Learned estimates of DFT results for materials that may not exist (not first-principles results).

When NaTlP4O12 [C2/m] is calculated with ML-r2SCAN+rVV10, the predicted bandgap energy is 3.25 eV.